ML-r²SCAN, quasi-harmonic to first order gives TiBe₂Al₂V₂Co (P6₃mc, no. 186) a r²SCAN orientation-averaged coefficient of linear thermal expansion at 300 K of 8.7 ppm/°C.
ML-r²SCAN with HSE06 band edges gives MoAl₅ on a ZnTe(110) substrate (remark: this method failed a lab check) an n-SBH of 1.01 eV.
ML-r²SCAN+rVV10 predicts that glassy B₀.₅₆Si₀.₄₄O₁.₁₄₇N₀.₃₈₂ (remark: a learned potential made the glass) has an elastic modulus of 64 GPa.
ML-r²SCAN+rVV10 with HSE06 band edges gives InP(110) [F4̄3m] with a BaAgSb(0001) [P6₃/mmc] overlayer a hole barrier from the film into the substrate of 1.70 eV.
ML-r²SCAN+rVV10 gives RuAs₂(010) [Pnnm] on an InGaN₂(010) [Pmc2₁] [wurtzite (10-10)] substrate (remark: this method failed a lab check) a separation work of 1.76 J m⁻².
an ML model of the study of adsorption in HSE06 (starting from r²SCAN+rVV10's structures) gives the (101) surface of In12Sn3Bi (P4/mmm) an E_ads(S) from HSE06 of -0.26 eV.
ML-r²SCAN+rVV10 gives CaMgC (Pnma, no. 62) an incompressibility of 69 GPa.
an ML model of a dielectric-dependent hybrid + spin-orbit coupling gives SrSn0.25Ti0.75O3/KNbO3 on SrTiO3(001) (remark: this method failed a lab check) an electron barrier from the first layer into the second layer of -0.81 eV.
ML-DFT-r2SCAN gives ScTiNbCu₅₂Sn₆ (Cmc2₁, no. 36) a shear elastic modulus of 48.5 GPa.
ML-DFT-r2SCAN gives Ca₃HfZr₃P₈ (R3̄m, no. 166) a shear elastic modulus of 51 GPa.
ML-DFT-r2SCAN predicts that the (112̄0) Hf₂In₆O surface (P3̄m1, no. 164) has an electron work function of 4.03 eV.
ML-r²SCAN+U gives the (0001) Ba₃MnSn₂O₉ surface (P3̄m1, no. 164) (from the bulk band edges) a valence band maximum below the vacuum level of 4.77 eV.